Surrogate-model predictions

CaCd2Sb2(0001) [P-3m1] on top of CaI2(0001) [P-3m1] by ML-estimated r2SCAN+rVV10 → work of separation W_sep 0.24 J/m^2
BaMg2P2(10-11) [P-3m1] on top of BaHCl(101) [P4/nmm] by ML-estimated r2SCAN+rVV10 → work of separation W_sep 0.65 J/m^2
MnPt(101) [P4/mmm] on top of SnS2(0001) [P-3m1] by ML-estimated r2SCAN+rVV10 (remark: this method failed a lab check: work of separation) → work of separation W_sep 1.44 J/m^2
MgAg(111) [Pm-3m] on top of ScRh3(111) [Pm-3m] by ML-estimated r2SCAN+rVV10 → work of separation W_sep 2.7 J/m^2
PtSn2(110) [Fm-3m] on top of Ti3O(10-10) [P-31c] by ML-estimated r2SCAN+rVV10 → work of separation W_sep 2.69 J/m^2
R3m NiS(11-20) on P6/mmm SrAg5(0001) by ML-estimated r2SCAN+rVV10 → work of separation W_sep 1.72 J/m^2
TaO2(100) [P4_2/mnm] on top of La2Pd2O5(110) [P4_2/m] by ML-estimated r2SCAN+rVV10 (remark: this method failed a lab check: work of separation) → work of separation W_sep 1.53 J/m^2
Cmcm CrB(010) on Fm-3m SrSe(100) by ML-estimated r2SCAN+rVV10 (remark: this method failed a lab check: work of separation) → work of separation W_sep 1.36 J/m^2
PtAl(111) [P2_13] on top of AuSn(0001) [P6_3/mmc] by ML-estimated r2SCAN+rVV10 → work of separation W_sep 2.51 J/m^2
HfS2(0001) [P-3m1] on top of AlN(0001)A [P6_3mc] by ML-estimated r2SCAN+rVV10 → work of separation W_sep 1.25 J/m^2
Pt(100) [Fm-3m] on top of LaRh2(111) [Fd-3m] by ML-estimated r2SCAN+rVV10 → work of separation W_sep 3.94 J/m^2
C2/c BiVO4(110) on P63/mmc BaAgSb(10-10) by ML-estimated r2SCAN+rVV10 → work of separation W_sep 0.9 J/m^2
NiB(110) [Cmcm] on top of Hf5Te4(110) [I4/m] by ML-estimated r2SCAN+rVV10 → work of separation W_sep 2.14 J/m^2
ZrSe3(001) [P2_1/m] on top of AlInN2(100) [Pmc2_1] [wurtzite (11-20)] by ML-estimated r2SCAN+rVV10 → work of separation W_sep 0.49 J/m^2
Cu(111) on Y-ended YB2(11−21) (aluminium diboride structure) by ML-estimated r2SCAN+rVV10 (remark: this method has passed no lab check, and failed one on pairs that react) → work of separation W_sep 2.15 J/m^2
Ti3AlN(100) [Pm-3m] on top of SrTl(111) [Pm-3m] by ML-estimated r2SCAN+rVV10 → work of separation W_sep 1.65 J/m^2
Sr(0001) [P6_3/mmc] on top of ZrO2(111) [Fm-3m] by ML-estimated r2SCAN+rVV10 (remark: this method failed a lab check: work of separation) → work of separation W_sep 0.9 J/m^2
Y2BiO2(101) [I4/mmm] on top of TiGa3(112) [I4/mmm] by ML-estimated r2SCAN+rVV10 → work of separation W_sep 1.32 J/m^2
BiTaO4(010) [Pnna] on top of BaSnO3(110) [Pm-3m] by ML-estimated r2SCAN+rVV10 → work of separation W_sep 0.88 J/m^2
PdGa(110) [P2_13] on top of TaB2(10-11) [P6/mmm] by ML-estimated r2SCAN+rVV10 → work of separation W_sep 2.39 J/m^2
Hf2Ge(211) [I4/mcm] on top of Co2Si(001) [Pnma] by ML-estimated r2SCAN+rVV10 → work of separation W_sep 3.9 J/m^2
I4/mmm Ca2ZnN2(001) on Aem2 Bi2TeO5(100) by ML-estimated r2SCAN+rVV10 → work of separation W_sep 0.69 J/m^2
P6/mmm ThNi2(10-10) on R-3m RbTbS2(10-14) by ML-estimated r2SCAN+rVV10 (remark: this method failed a lab check: work of separation) → work of separation W_sep 1.64 J/m^2
LaFeO3(110) [Pnma] on top of SnO2(101) [P4_2/mnm] by ML-estimated r2SCAN+rVV10 → work of separation W_sep 2.05 J/m^2
CoSn(20-21) [P6/mmm] on top of Ta3AlC2(0001) [P6_3/mmc] by ML-estimated r2SCAN+rVV10 → work of separation W_sep 3.97 J/m^2
SrMg(110) [Pm-3m] on top of TaN(11-20) [P-6m2] by ML-estimated r2SCAN+rVV10 → work of separation W_sep 2.31 J/m^2
TiIr3(100) [Pm-3m] on top of Nb3Au(100) [Pm-3n] by ML-estimated r2SCAN+rVV10 → work of separation W_sep 5.32 J/m^2
YScO3(001) [Pnma] on top of BaGeO3(001) [P2_12_12_1] by ML-estimated r2SCAN+rVV10 → work of separation W_sep 1.38 J/m^2
BaTiO3(11-20) [R3m] on top of CdSiAs2(110) [I-42d] by ML-estimated r2SCAN+rVV10 → work of separation W_sep 1.24 J/m^2
SrTe(100) [Fm-3m] on top of MgTa2O6(100) [P4_2/mnm] by ML-estimated r2SCAN+rVV10 → work of separation W_sep 0.8 J/m^2
LaPt2(100) [Fd-3m] on top of InN(10-10) [P6_3mc] by ML-estimated r2SCAN+rVV10 (remark: this method failed a lab check: work of separation) → work of separation W_sep 2.91 J/m^2
MgPd(111) [Pm-3m] on top of HoTl(100) [Pm-3m] by ML-estimated r2SCAN+rVV10 → work of separation W_sep 3.09 J/m^2